The numbers that follow are not calculations or measurements: all are machine-learned estimates of what the specified method would give. Some random noise has been added.

When the complex formed when a single Nb interstitial joins the dopant-decorated vacancy Ge3V in Si (Fd-3m) is treated with ML-estimated HSE06, the interstitial binding energy (relative to the existing neutral cluster and a distant neutral interstitial, positive if bound) is 2.6 eV.
Density functional theory with ML-estimated r2SCAN puts the interface segregation energy for one F atom in an interstitial position at the interface between Ti3Sb and Si(001) (remark: an idealized interface) at about -1.8 eV.
For the defect binding energy (pair and separate parts all uncharged, positive means bound) for Sn on a host lattice site and Zr at an interstitial site on neighbouring sites in Si (Fd-3m), the ML-estimated HSE06 value is about 0.4 eV.
For the work of separation (relaxed, with the impurity staying on whichever surface gives the lower energy) of the interface between Ag(111) and Ta3N5(110) (pseudobrookite structure) containing Ti at an areal density of 8.0 nm^-2 (remark: this method failed its lab check), ML-estimated r2SCAN+rVV10 yields 2.25 J/m2.
The ML-estimated HSE06 total cluster binding energy for a cluster of one As and one Sb substituted next to a vacancy in germanium (remark: all defects neutral) is about 3.28 eV.
In ML-estimated r2SCAN, the segregation energy per atom (most stable interface position minus a position inside the semiconductor) associated with a single Zn interstitial at the interface that Ge(110) forms with NiSi (remark: an idealized interface) is about -2.35 eV.
For a complex of a vacancy left by a missing In atom and Na at an interstitial site at nearest-neighbour separation in InP (F-43m) (remark: all defects neutral), ML-estimated HSE06 gives the defect-defect binding energy as 2.7 eV.
The binding energy (separated minus paired, all defects neutral) for a defect pair in SiGe, ordered as zinc blende (the real alloy is random) with Zr on the Si sublattice next to Zn occupying one Ge site, according to ML-estimated HSE06, is about 0.82 eV.
With exchange and correlation described by ML-estimated HSE06, the complex binding energy (sum of the two neutral formation energies minus that of the neutral pair) for a defect pair in Ge with one Bi atom in place of a host Ge atom next to Fe at a site normally held by Ge is about 1.3 eV.
With the ML-estimated r2SCAN+rVV10 functional, the film-substrate work of separation (including relaxation, with the impurity remaining on the surface where it is more stable) for the Ta(110)/bixbyite-type Sc2O3(110) interface after the addition of B at 11.7 atoms per nm² (remark: this method failed a lab check: a work of adhesion's change between two substrates) works out to 1.89 J/m2.
What does ML-estimated r2SCAN give for the segregation energy per atom (most stable interface position minus a position inside the semiconductor) of Se at a site normally held by Si at the boundary between Si(001) and a film of YPt2 (remark: an idealized interface)? -1.66 eV.
